Estimates, from a fitted model

Re: ML-estimated lattice part of the thermal conductivity of SiInCu₄
It's 7.4 W/m·K.
Datasheet — Ba₂ZrSb₂
ML-estimated phonon thermal conductivity ........ 1.19 W/(m K)